ML estimates for possibly hypothetical materials

## NbMoBN in Cmcm, No. 63
ML-DFT-r2SCAN results
shear modulus μ: 193 GPa

## Sn3Te4Se2 in P3m1
ML-r2SCAN+rVV10 results
shear modulus μ: 16 GPa

## K2CaSc2SnSe6 in R-3m, No. 166
ML-r2SCAN+rVV10 results
shear modulus μ: 31 GPa

## Cs2Pb6O13 in C2/m, No. 12
ML-DFT-r2SCAN results
shear modulus μ: 22 GPa

## CaPdAu6 in P4/mmm, No. 123
ML-DFT-r2SCAN results
shear modulus μ: 20 GPa

## Li2SnF6 in P42/mnm
ML-DFT-r2SCAN results
shear modulus μ: 30 GPa

## BaSr2AlO4F in I4/mcm
ML-DFT-r2SCAN results
shear modulus μ: 61 GPa

## Y2RuCuC in P4/mmm
ML-DFT-r2SCAN results
shear modulus μ: 60 GPa

## CuAl3O6 in R3, No. 146
ML-DFT-r2SCAN results
shear modulus μ: 150 GPa

## Ni6ZrLa in P-6m2
ML-DFT-r2SCAN results
shear modulus μ: 56 GPa

## Ca2IrIn8 in P4/mmm
ML-DFT-r2SCAN results
shear modulus μ: 32 GPa

## Ta8Nb2Ag in C2/m
ML-DFT-r2SCAN results
shear modulus μ: 55 GPa

## PdB3 in P4/mmm, No. 123
ML-DFT-r2SCAN results
shear modulus μ: 90 GPa

## CaMnTiSe4 in Imma
ML-DFT-r2SCAN results
shear modulus μ: 14 GPa

## V3As3Se7 in P4mm, No. 99
ML-DFT-r2SCAN results
shear modulus μ: 23 GPa

## AgSiSbS in Pca21, No. 29
ML-r2SCAN+rVV10 results
shear modulus μ: 21 GPa

## Sm2OSeF2 in P63/m, No. 176
ML-DFT-r2SCAN results
shear modulus μ: 50 GPa

## SrRhIrGa2 in I-4m2, No. 119
ML-DFT-r2SCAN results
shear modulus μ: 47 GPa

## Hf2Ir in I4/mmm, No. 139
ML-DFT-r2SCAN results
shear modulus μ: 72 GPa

## AgMg3InS5 in P21, No. 4
ML-DFT-r2SCAN results
shear modulus μ: 18 GPa

## Al2Ge in Cmcm, No. 63
ML-DFT-r2SCAN results
shear modulus μ: 25 GPa

## NbZn10Fe2Rh3 in I-4, No. 82
ML-DFT-r2SCAN results
shear modulus μ: 54 GPa

## Fe5MnIr6 in Pmm2
ML-DFT-r2SCAN results
shear modulus μ: 109 GPa

## Mg3CoO4 in Pm-3m
ML-r2SCAN+U results
shear modulus μ: 120 GPa

## CrPd12Pt3 in P4/mmm, No. 123
ML-DFT-r2SCAN results
shear modulus μ: 59 GPa

## Nd3Ti2C6 in I4/mmm
ML-DFT-r2SCAN results
shear modulus μ: 77 GPa

## Hf4SnC3 in P63/mmc
ML-r2SCAN+rVV10 results
shear modulus μ: 139 GPa

## Ba4MnP4 in P42/nmc, No. 137
ML-r2SCAN+rVV10 results
shear modulus μ: 19 GPa

## La2SnSe4 in C2/m
ML-r2SCAN+rVV10 results
shear modulus μ: 16 GPa

## TlPaTiO5 in C2/c, No. 15
ML-r2SCAN+U results
shear modulus μ: 27 GPa

## SrRb2As4O12 in P4/nbm
ML-DFT-r2SCAN results
shear modulus μ: 29 GPa

## BiSbTe in Pnma, No. 62
ML-r2SCAN+rVV10 results
shear modulus μ: 16 GPa